Machine-learning estimates, not calculations

## P-3m1 HfS2(0001) on Fm-3m ThO2(111)
ML-estimated r2SCAN+rVV10 results
work of separation: 0.44 J/m²